Estimates for ideal, clean interfaces

According to surrogate r2SCAN+rVV10, a film of YbIn(111) [Pm-3m] on PtGe(011) [Pnma] has a W_sep of 2.18 J m⁻².

At the surrogate r2SCAN+rVV10 level, a film of LaBi(100) [Fm-3m] on ThSe(100) [Fm-3m] shows a W_sep of 0.73 J m⁻².

According to surrogate r2SCAN+rVV10, a film of MgBe2N2(10-11) [P-3m1] on HfSe3(001) [P21/m] has a W_sep of 0.63 J m⁻².

At the surrogate r2SCAN+rVV10 level, F-43m YPtSb(100) on F-43m LiZnN(100) shows a W_sep of 1.26 J m⁻².